Estimates, from a fitted model

For each compound: ML-estimated energy of formation [eV/atom]; ML-estimated rigidity modulus [GPa]; ML-estimated bulk modulus [GPa]; ML-estimated Debye characteristic temperature [K]; ML-estimated volume per atom [Å³/atom]
Sr2Y, 0.04 8.4 18.3 165 46
Ga3Pt, -0.47 44.4 116 279 16.8
Na3Se2, -1.12 14.4 28.9 250 25
Cl2O3 (dichlorine trioxide), 0.01 7.7 12.1 191 17.4
CsSi8, -0.07 50.0 79 443 20
BiTi, -0.38 38.8 72 218 24
Ni4S, -0.18 61 166 367 11.6
Cs2ZrO3 (cesium zirconate), -2.76 20.5 47.5 233 22
AgHF2 (silver bifluoride), -1.38 6.3 34.9 167 12.5
SbAuCl6, -0.67 5.1 10.4 122 29
Ag2CuS4Si, -0.46 18.5 70 241 19.9
CaGe4, -0.28 35.0 60 309 21
Cu2Zr, -0.17 43.6 123 307 15.3
TbNIr, -1.12 81 196 293 15.1
Mo2N3 [Ia-3], -0.33 151 307 606 10.4
Ag4V, 0.12 36.5 102 228 16.7